Surrogate-model predictions for materials that may not exist (not calculations):

Calculations on amorphous Hf61La25Ti14 oxide with ML-r2SCAN with HSE06's shift (remark: a learned potential made the glass; this method failed a lab check) yield a predicted Tauc-plot optical bandgap of 4.53 eV.

Calculations on a-(SiO₂)₀.₈₈₃(Al₂O₃)₀.₀₇₃(Y₂O₃)₀.₀₄₅ with ML-r2SCAN with HSE06's shift (remark: a learned potential made the glass; this method failed a lab check) yield a predicted Tauc-plot optical bandgap of 6.77 eV.

Calculations on amorphous P84Y16 oxide with ML-r2SCAN with HSE06's shift (remark: a learned potential made the glass; this method failed a lab check) yield a predicted Tauc-plot optical bandgap of 7.23 eV.

Calculations on amorphous Ta53W36Co11 oxide with ML-r2SCAN with HSE06's shift (remark: a learned potential made the glass; this method failed a lab check) yield a predicted Tauc-plot optical bandgap of 4.16 eV.

Calculations on amorphous In39Ge19Mg42 with ML-r2SCAN with HSE06's shift (remark: a learned potential made the glass; this method failed a lab check) yield a predicted Tauc-plot optical bandgap of 1.19 eV.

Calculations on a-(SnO₂)₀.₇₉₈(SiO₂)₀.₁₀₄(B₂O₃)₀.₀₃₆(WO₃)₀.₀₆₂ with ML-r2SCAN with HSE06's shift (remark: a learned potential made the glass; this method failed a lab check) yield a predicted Tauc-plot optical bandgap of 2.90 eV.

With ML-r2SCAN with HSE06's shift, we obtain for a-(SiO₂)₀.₈₇(BaO)₀.₁₃ (remark: a learned potential made the glass; this method failed a lab check) a predicted Tauc-plot optical bandgap of 6.64 eV.

With ML-r2SCAN with HSE06's shift, we obtain for a-(HfO₂)₀.₆₇₄(Al₂O₃)₀.₀₉₃(TiO₂)₀.₁₆₃(La₂O₃)₀.₀₇ (remark: a learned potential made the glass; this method failed a lab check) a predicted Tauc-plot optical bandgap of 4.43 eV.

With ML-r2SCAN with HSE06's shift, we obtain for amorphous Ge32Si33Te35 (remark: a learned potential made the glass; this method failed a lab check) a predicted Tauc-plot optical bandgap of 0.64 eV.

Calculations on a-Sb₄₁S₅₉ with ML-r2SCAN with HSE06's shift (remark: a learned potential made the glass; this method failed a lab check) yield a predicted Tauc-plot optical bandgap of 1.76 eV.

With ML-r2SCAN with HSE06's shift, we obtain for a-(MgO)₀.₅₄(SiO₂)₀.₄₆ (remark: a learned potential made the glass; this method failed a lab check) a predicted Tauc-plot optical bandgap of 5.74 eV.

With ML-r2SCAN with HSE06's shift, we obtain for amorphous Al50Si34Ge12B4 oxide (remark: a learned potential made the glass; this method failed a lab check) a predicted Tauc-plot optical bandgap of 5.37 eV.

With ML-r2SCAN with HSE06's shift, we obtain for a-Hf₀.₉₅Al₀.₀₅O₁.₈₃N₀.₀₉₆ (remark: a learned potential made the glass; this method failed a lab check) a predicted Tauc-plot optical bandgap of 4.70 eV.

With ML-r2SCAN with HSE06's shift, we obtain for a-(Lu₂O₃)₀.₈₅₂(TiO₂)₀.₁₄₈ (remark: a learned potential made the glass; this method failed a lab check) a predicted Tauc-plot optical bandgap of 4.47 eV.

Calculations on a-(La₂O₃)₀.₃₆₁(WO₃)₀.₄₃₅(CaO)₀.₂₀₄ with ML-r2SCAN with HSE06's shift (remark: a learned potential made the glass; this method failed a lab check) yield a predicted Tauc-plot optical bandgap of 4.50 eV.

With ML-r2SCAN with HSE06's shift, we obtain for Ga₆₉Ge₂₀Sb₁₁ metallic glass (remark: a learned potential made the glass; this method failed a lab check) a predicted Tauc-plot optical bandgap of 0.61 eV.

With ML-r2SCAN with HSE06's shift, we obtain for a-In₁₆Te₂₃S₆₁ (remark: a learned potential made the glass; this method failed a lab check) a predicted Tauc-plot optical bandgap of 1.03 eV.

Calculations on a-Si₄₄Te₃₅Se₂₁ with ML-r2SCAN with HSE06's shift (remark: a learned potential made the glass; this method failed a lab check) yield a predicted Tauc-plot optical bandgap of 1.50 eV.

With ML-r2SCAN with HSE06's shift, we obtain for a-In₅₄Si₁₂Sb₂₉S₅ (remark: a learned potential made the glass; this method failed a lab check) a predicted Tauc-plot optical bandgap of 0.31 eV.

Calculations on a-Zn₀.₇₇Al₀.₂₃O₀.₉₂₆N₀.₁₂₆ with ML-r2SCAN with HSE06's shift (remark: a learned potential made the glass; this method failed a lab check) yield a predicted Tauc-plot optical bandgap of 2.55 eV.

Calculations on a-(ZnO)₀.₅₂₇(Ta₂O₅)₀.₁₉₈(GeO₂)₀.₂₇₅ with ML-r2SCAN with HSE06's shift (remark: a learned potential made the glass; this method failed a lab check) yield a predicted Tauc-plot optical bandgap of 4.53 eV.

With ML-r2SCAN with HSE06's shift, we obtain for a-(BaO)₀.₇₉(SiO₂)₀.₂₁ (remark: a learned potential made the glass; this method failed a lab check) a predicted Tauc-plot optical bandgap of 4.25 eV.

With ML-r2SCAN with HSE06's shift, we obtain for a-Sb₁₃Se₃₁S₅₆ (remark: a learned potential made the glass; this method failed a lab check) a predicted Tauc-plot optical bandgap of 1.64 eV.

Calculations on amorphous Ti47Bi24Al18Zr11 oxide with ML-r2SCAN with HSE06's shift (remark: a learned potential made the glass; this method failed a lab check) yield a predicted Tauc-plot optical bandgap of 3.86 eV.

Calculations on a-(Al₂O₃)₀.₂₅₈(TiO₂)₀.₄₄(SiO₂)₀.₂₂₆(ZrO₂)₀.₀₇₅ with ML-r2SCAN with HSE06's shift (remark: a learned potential made the glass; this method failed a lab check) yield a predicted Tauc-plot optical bandgap of 4.35 eV.

With ML-r2SCAN with HSE06's shift, we obtain for a-(HfO₂)₀.₇₈₃(Y₂O₃)₀.₀₈₇(ZrO₂)₀.₁₃ (remark: a learned potential made the glass; this method failed a lab check) a predicted Tauc-plot optical bandgap of 5.38 eV.

With ML-r2SCAN with HSE06's shift, we obtain for a-Ag₁₈Sn₁₂Te₁₄Se₅₆ (remark: a learned potential made the glass; this method failed a lab check) a predicted Tauc-plot optical bandgap of 0.63 eV.

With ML-r2SCAN with HSE06's shift, we obtain for amorphous Sb95Y5 oxide (remark: a learned potential made the glass; this method failed a lab check) a predicted Tauc-plot optical bandgap of 3.00 eV.

With ML-r2SCAN with HSE06's shift, we obtain for a-Zr₀.₆₆Hf₀.₃₄O₀.₈N₀.₈ (remark: a learned potential made the glass; this method failed a lab check) a predicted Tauc-plot optical bandgap of 3.02 eV.

With ML-r2SCAN with HSE06's shift, we obtain for amorphous Zr43Al27Bi22H8 oxide (remark: a learned potential made the glass; this method failed a lab check) a predicted Tauc-plot optical bandgap of 4.13 eV.

Calculations on amorphous Si96Hf4 oxynitride with 93% N with ML-r2SCAN with HSE06's shift (remark: a learned potential made the glass; this method failed a lab check) yield a predicted Tauc-plot optical bandgap of 4.07 eV.

Calculations on a-(Al₂O₃)₀.₅₃₃(P₂O₅)₀.₂₁₅(La₂O₃)₀.₁₂₁(SiO₂)₀.₁₃₁ with ML-r2SCAN with HSE06's shift (remark: a learned potential made the glass; this method failed a lab check) yield a predicted Tauc-plot optical bandgap of 6.69 eV.